Approximate values from a learned model for real and hypothetical materials (not calculations).

formula	space group	functional	remark	result
orthorhombic Cu5Cr2Ba3O10	Pnma, orthorhombic	ML-r²SCAN+U	-	shear modulus of elasticity 39.3 GPa
amorphous Sr53Ga47 oxide	-	an ML model of a learned potential	-	volumetric mass density 4.31 g/cm^3
V13Rh3	Pm-3m	ML-r²SCAN+rVV10	-	E_form -0.29 eV atom⁻¹
rhombohedral KLi6TaO6	R-3m, rhombohedral	ML-r²SCAN	without LO-TO splitting	highest phonon wavenumber at q = 0 (without LO–TO splitting) 742 cm-1
orthorhombic SrIn2AsP	Pnma, orthorhombic	ML-r²SCAN+rVV10	-	bulk modulus B_0 53 GPa
Cd0.25Mg0.75S0.375Se0.3125Te0.3125/AlxGa1−xSb (x = 0.6875) heterojunction on GaSb(110)	-	ML-HSE06 with spin–orbit coupling	this method failed a lab check	conduction band offset E_c(Al0.6875Ga0.3125Sb) − E_c(Cd0.25Mg0.75S0.375Se0.3125Te0.3125) 0.57 eV
amorphous Ge30Si23Sb12Te35	-	ML-r²SCAN+rVV10	a learned potential made the glass	elastic modulus 37.5 GPa
HfS2(0001) [P-3m1]/HfO2(100) [Pca2_1]	-	ML-r²SCAN+rVV10	this method failed a lab check	ideal work of separation 0.41 J m⁻²
tetragonal NdMg2Pd3	P4/mmm, tetragonal	ML-r²SCAN	-	intraband plasma frequency 5.21 eV
monolayer SnSe on V(110)	-	ML-r²SCAN+rVV10	-	rigid work of separation 4.39 J m⁻²
VNi3(101) [I4/mmm] on top of AlSb(110) [F-43m]	-	ML-r²SCAN+rVV10 with HSE06 band edges	this method failed a lab check	electron Schottky barrier 0.93 eV
orthorhombic La2Mg2SnSb5	Pmma, orthorhombic	ML-r²SCAN+rVV10	-	intraband plasma frequency 3.65 eV